ML estimates (not calculations):

- orthorhombic Hf$_{3}$As$_{2}$Sn (space group #63): ML-r2SCAN meta-GGA interband ε$_{2}$ at 1.25 eV 25.5
- hexagonal KCl (potassium chloride) (space group #186): ML-r2SCAN meta-GGA strongest infrared line wavenumber 145 1/cm
- S8H9CoNO6 (space group P-1): ML-r²SCAN+rVV10 D$_{calc}$ 2.20 g cm⁻³
- apatite-type Pb$_{5}$V$_{3}$O$_{12}$F: ML-r²SCAN shifted to the HSE06 gap double refraction at long wavelengths 0.0155
- trigonal ZnLaIO$_{6}$ (space group #163): ML-r²SCAN+SOC conduction band spin splitting parameter α$_{c}$ 0.0000 eV Å
- monoclinic Hg$_{2}$BeTe$_{3}$ (space group #9): ML-r²SCAN+rVV10 predicted volume deformation potential of the band gap a$_{V}$ -3.64 eV
- Pd$_{3}$Pb contact on Si(110): ML-r²SCAN with HSE06 band edges (remark: this method failed a lab check) p-type Schottky barrier height 0.51 eV
- magnesium scandium sulfide thiospinel, Cr on the Mg site (CrMg), under the most favorable growth conditions for the defect: ML-r²SCAN with HSE06 band edges (remark: further charges may be stable) formation energy in the 0 charge state with the Fermi level at the valence band maximum 0.74 eV
- Sr5Ag2In (space group I4/mcm): ML-r2SCAN meta-GGA visible transmittance T$_{vis}$ at a film thickness of 10 nm 44.1 %
- tetragonal YRu$_{2}$Zn$_{4}$ (space group #139): ML-r2SCAN meta-GGA interband ε$_{2}$ at 5 eV 8.6
- MAX-phase Ti$_{2}$GaN(10$\bar{1}$0)/PbFCl-type LaSF(001) Schottky contact: ML-r²SCAN+rVV10 with HSE06 band edges (remark: this method failed a lab check) p-type Schottky barrier height 2.57 eV
- monoclinic Cu$_{2}$Hf$_{3}$O$_{8}$ (space group #12): ML-r2SCAN meta-GGA Debye characteristic temperature from the first moment of the phonon spectrum 646 K